Estimates from a network trained on simulations for known or invented materials:

cadmium iron gadolinium oxide (Cd3FeGd8O16) (C2) by ML-r2SCAN+U => valence-band density-of-states effective mass 9.2 mₑ
francium niobium nitride (FrNbN2) (I-42d) by ML-r²SCAN => mean atomic volume 21.9 Å^3/atom
Zr3Ag14Te8S21 (Pmm2) by ML-r²SCAN => √⟨v_F²⟩ 3.57 ×10⁵ m/s
Ti2MnFeIr2Ge2 (P-4m2) by ML-r²SCAN => A^U 0.31